Calculated results with some random noise added

1. ZnO, N in interstitial configuration, q = +1, wurtzite, unpaired electrons: 2: approximate r2SCAN energy barrier for diffusion (excluding formation) (in all three dimensions) 2.75 eV
2. silicon, Pt atom occupying a Si site next to an extra, interstitial Li atom: approximate HSE06 binding energy (positive if they attract) (Pt_Si(-1) + Li_i(+1) + e⁻ → Pt_Si–Li_i(-1)) 0.79 eV
3. HfO2 in Pca21, nearest-neighbor pair of a Mg_Hf substitution and C replacing an O atom: approximate HSE06 binding energy (positive if they attract) (C_O(-2) + Mg_Hf(-2) → C_O–Mg_Hf(-4)) -1.12 eV
4. zinc-blende CdTe in F-43m, Ga replacing a Cd atom paired with In in place of one Cd atom: approximate HSE06 neutral binding energy 0.16 eV
5. germanium, vacancy of Ge next to interstitial F: approximate HSE06 binding energy (attraction positive) for v_Ge(0) + F_i(-1) → v_Ge–F_i(-1) 1.41 eV
6. bixbyite In2O3, Al on In's site next to Al on In's site: approximate HSE06 energy lowering upon pairing, Al_In(0) + Al_In(0) → Al_In–Al_In(0) 0 eV
7. beta-Ga2O3 in C2/m, substitutional Ti on the Ga sublattice beside Ca in place of one Ga atom: approximate HSE06 thermodynamic charge transition level (+1/0) from the valence band 1.04 eV
8. monoclinic ZrO2, F_i defect and Sc substituting for Zr on neighbouring sites: approximate HSE06 (remark: Sc_Zr–F_i(0) can rearrange into a lower defect; the host may rearrange around Sc_Zr–F_i(0); Sc_Zr–F_i can rearrange into a lower defect; the host may rearrange around Sc_Zr(+1); F_i(+1) can rearrange into a lower defect; F_i can rearrange into a lower defect) binding energy (positive if they attract) (Fermi level at the host's own trapped hole's level) 0.31 eV
9. bulk 2H-MoS2, +1 state of the Cu interstitial: approximate r2SCAN rate-limiting migration barrier (within the (0 0 1) plane) 0.1 eV
10. zinc-blende InP in F-43m, single Be atom replacing In in the first coordination shell of C substituting for P: approximate HSE06 binding energy evaluated at mid-gap -0.33 eV
11. 4H-SiC, F interstitial adjacent to P on the C sublattice: approximate HSE06 neutral-state association energy 3.49 eV
12. θ-Al2O3, N substituting for O next to N in place of one O atom: approximate HSE06 complex binding energy, N_O(0) + N_O(0) → N_O–N_O(0) 2.18 eV
13. C in Fd-3m, Ge_C-V_C pair: approximate HSE06 -1/-2 level relative to the VBM 2.48 eV
14. BeO in P63mc, interstitial zinc diffusion, wurtzite, charge 0: approximate HSE06 migration enthalpy (within the (0 0 1) plane) 1.4 eV
15. zinc-blende GaP, Zn in place of one Ga atom next to the Ga vacancy: approximate HSE06 (remark: Zn_Ga–v_Ga(0) can rearrange into a lower defect; the host may rearrange around Zn_Ga–v_Ga(0); Zn_Ga–v_Ga can rearrange into a lower defect; v_Ga can rearrange into a lower defect) complex binding energy for total charge 0 0.71 eV
16. α-quartz SiO2, complex of Mg replacing a Si atom and a Li atom at an interstitial site: approximate HSE06 (remark: the host may rearrange around Mg_Si(0)) binding energy in the neutral charge state 7.05 eV
17. hexagonal La2O3, Zr substituting for La paired with a missing O atom: approximate HSE06 (+2/+1) level measured from the valence band maximum 4.03 eV
18. ZnSe in F-43m, Si interstitial in charge state +2, zinc-blende: approximate r2SCAN rate-limiting migration barrier (in all three dimensions) 0.53 eV
19. zircon, ZrSiO4, zirconium vacancy beside a vacant oxygen site: approximate HSE06 (remark: the host may rearrange around v_O–v_Zr(+3); v_O–v_Zr(+3) may not be converged; the host may rearrange around v_Zr(+1); a lower state of v_Zr(+1) may be missing) binding energy (positive if they attract) (v_O(+2) + v_Zr(+1) → v_O–v_Zr(+3)) 1.83 eV
20. quartz-type GeO2, Cu_i in the +1 charge state: approximate r2SCAN migration barrier (along [0 0 1]) 0.09 eV
21. c-BN, Mg on B's site: approximate HSE06 energy of the 0/-1 transition below the conduction band bottom 5.51 eV
22. α-SnO, Y on Sn's site next to Y on Sn's site: approximate HSE06 binding energy of the neutral pair 0.64 eV
23. zinc-blende GaAs, 1NN complex of Te on the As sublattice with the V_Ga defect: approximate HSE06 (remark: v_Ga can rearrange into a lower defect) binding energy (positive if they attract) (between neutral defects) 2.32 eV
24. InGaZnO4 in P2/m, Ga on Zn's site next to Hf on In's site, an ordered alloy: approximate HSE06 reaction energy gain for Ga_Zn(+1) + Hf_In(+1) → Ga_Zn–Hf_In(+2) -0.21 eV
25. wurtzite AlN, one Si atom in place of a host Al atom with Mg at a site normally held by Al as its nearest neighbour: approximate HSE06 transition level above valence band (+1/0) 0.1 eV
26. NiSi, B interstitial, orthorhombic: approximate r2SCAN hopping barrier for long-range diffusion (along [1 0 0]) 1.05 eV
27. bixbyite Sc2O3, Mn interstitial in the +2 charge state, unpaired electrons: 5: approximate r2SCAN long-range migration barrier (in all three dimensions) 0.63 eV
28. rock-salt MgO, Sc_Mg substitutional defect and Sc substituting for Mg side by side: approximate HSE06 association energy for Sc_Mg(+1) + Sc_Mg(+1) → Sc_Mg–Sc_Mg(+2) -0.93 eV
29. fluorite CaF2, Br_int in charge state -1: approximate HSE06 migration barrier (within the (1 1 1) plane) 0.53 eV
30. 2H-WSe2 in P63/mmc, Re_W-H_i complex: approximate HSE06 (remark: the donor level of Re_W is probably too deep) binding energy, neutral complex from neutral partners 0.3 eV
31. HfSiO4, Ta_i carrying total charge +2, zircon-type, unpaired electrons: 1: approximate HSE06 migration barrier (along [0 0 1]) 0.42 eV
32. rhombohedral LaAlO3, N at an O site paired with a missing O atom: approximate HSE06 (remark: N_O–v_O(+5) may not be converged) pair binding energy (N_O(+3) + v_O(+2) → N_O–v_O(+5)) -0.59 eV